Learned estimates of DFT results for materials that may not exist (not calculations)

According to ML-r²SCAN+rVV10, SrY2Ge7Te11 (R3m) has a mean linear thermal expansion at 300 K of 14.7 ppm/K.